# Surrogate-model predictions

compound & symmetry & case & functional & remark & result \\
\hline
orthorhombic TlAgSe$_4$ & No. 19 & - & ML-r²SCAN+rVV10 & - & rigidity modulus 10.3 GPa \\
trigonal Ba$_2$ZnSi$_6$O$_{12}$F$_2$ & No. 147 & - & ML-DFT-r2SCAN & without LO-TO splitting & highest-frequency Γ mode without LO–TO splitting 1112 cm⁻¹ \\
trigonal Sr$_3$Mg$_2$Mn$_{12}$O$_{21}$ & No. 164 & at 300 K & ML-r²SCAN+U & - & k$_L$ (no isotope scattering) 3.5 W/mK \\
SrMn2PtTe6 & C2/m & - & ML-DFT-r2SCAN & - & unscreened plasma frequency 1.87 eV \\
Pnma Ca2Si(100) on P63/mmc InGaO3(0001) & - & - & ML-r²SCAN+rVV10 with HSE06 band edges & - & hole barrier from the film into the substrate 3.78 eV \\
Pm-3m Pd3Sn(110) on P-4m2 Si3Ge(112) [diamond structure (110)] & - & - & ML-r²SCAN+rVV10 & this method failed a lab check & work of separation per unit area 3.37 J/m^2 \\
orthorhombic MgNiV$_4$O$_{12}$ & No. 65 & (201) face & ML-DFT-r2SCAN & - & surface energy 0.58 J/m^2 \\
tetragonal MgGa$_2$SnN$_4$ & No. 114 & Mg-on-Sn antisite defect (Mg$_\text{Sn}$) & ML-r²SCAN with HSE06 band edges & further charges may be stable & acceptor ionization energy (0/1-) 0.66 eV \\
monoclinic LuTa$_7$O$_{19}$ & No. 6 & - & ML-DFT-HSE06 & - & formation energy -3.01 eV per atom \\
Si2SeS3 & Cm & - & ML-DFT-HSE06 & - & ε$_{inf}$ 3.99 \\
trigonal MgAl$_3$V$_2$Co$_8$O$_5$ & No. 156 & (11-20) face & ML-DFT-r2SCAN & - & surface energy 1.98 J/m^2 \\
amorphous Sn69Hf31 oxide & - & - & ML-r²SCAN with HSE06's shift & a learned potential made the glass; this method failed a lab check & predicted Tauc optical gap 3.05 eV \\
Ca3CdO4 & Pmmm & at 300 K & ML-DFT-r2SCAN & - & k$_L$ (no isotope scattering) 11.3 W/mK \\
hafnium nitride (100) (Fm-3m)/Ca$_3$SnO (110) (Pm-3m) & - & - & ML-r²SCAN+rVV10 with HSE06 band edges & this method failed a lab check & E$_c$ − E$_F$ at the interface 0.52 eV \\
orthorhombic AlO(OH) & No. 62 & - & ML-DFT-r2SCAN & - & ε$_{inf}$ 2.90 \\
orthorhombic Ir$_2$Si & No. 70 & (131) face & ML-DFT-r2SCAN & - & surface energy 2.21 J/m^2 \\